Machine-learning estimates, not calculations

4H-SiC, Sc atom occupying a C site paired with interstitial N by ML-HSE06 => defect-pair binding energy for Sc_C(0) + N_i(0) → Sc_C–N_i(0) 1.54 eV
polar orthorhombic HfO2, Li_Hf-Mg_Hf complex by estimated HSE06 => binding energy of the -5 complex -0.82 eV
bixbyite In2O3 [Ia-3], N at a site normally held by O and B at a site normally held by In side by side by ML-estimated HSE06 => binding energy in the neutral charge state 0.59 eV
beta-Ga2O3 [C2/m], extra N atom between lattice sites directly beside a vacancy on the Ga sublattice by surrogate HSE06 => binding energy of the -2 complex 2.8 eV
bixbyite Y2O3, Cu interstitial next to a Mn interstitial by estimated HSE06 (remark: shallow levels aren't counted) => thermodynamic charge transition level (+1/0) from the valence band 4.69 eV
silicon, Ni_i defect in the first coordination shell of Pd substituting for Si by ML-estimated HSE06 => binding energy with the Fermi level at the conduction band's bottom 0.53 eV
wurtzite AlN [P63mc], indium in place of one aluminum atom paired with lutetium substituting for aluminum by ML-predicted HSE06 => pair binding energy at total charge 0 -0.08 eV
β-Si3N4, carbon atom at an interstitial site beside strontium replacing a silicon atom by estimated HSE06 => binding energy (Fermi level at the conduction band's bottom) -1.21 eV
zinc-blende InP [F-43m], As at an In site next to Si replacing an In atom by ML-HSE06 (remark: shallow levels aren't counted) => ε(+2/+1) referenced to the valence band edge 0.54 eV
C [Fd-3m], vacancy-assisted Ti on C sites (with V_C) [-2], diamond-cubic by estimated r2SCAN => rate-limiting migration barrier 7.9 eV
zinc-blende GaP, Sc_Ga-Zn_Ga complex by ML-estimated HSE06 => pair binding energy (Sc_Ga(0) + Zn_Ga(-1) → Sc_Ga–Zn_Ga(-1)) 0.02 eV
hafnon, HfSiO4, extra Ni atom between lattice sites adjacent to one Al atom in place of a host Hf atom by ML-estimated HSE06 => fixed-charge binding energy for Al_Hf(-1) + Ni_i(+2) → Al_Hf–Ni_i(+1) 1.84 eV